At the ML-r2SCAN meta-GGA level, Rh4OBr [No. 109] shows a mass density of 9.1 g/cm^3.

According to ML-r2SCAN+U+rVV10, CaMn3Cl8 [No. 166] has a zone-center wavenumber νLO of the highest longitudinal mode of 304 1/cm.

According to ML-r2SCAN and r2SCAN+rVV10, BaAsSe3 [No. 14] has an index of refraction (n) of 2.50.

According to ML-r2SCAN + spin-orbit coupling, RbYCdI6 [P-31c] has a spin-splitting parameter α of the valence band of 0.0000 eV Å.

At the ML-r2SCAN meta-GGA level, Rb2Be2Ge8Pb3O25 [No. 34] shows a highest figure of merit for piezoelectric energy harvesting of 0.31 GPa.

According to ML-r2SCAN meta-GGA, Mn9Ga4Co3Ni4 [No. 115] has a shear wave velocity of 2.98 km/s.

According to ML-r2SCAN meta-GGA, SrAg3Pt2 [No. 8] has an imaginary part of the interband dielectric function at 1.25 eV of 23.5.

According to ML-r2SCAN+rVV10, Zr6Mn2Te10O3 [No. 164] has a spin polarization P of the electric current of -18 %.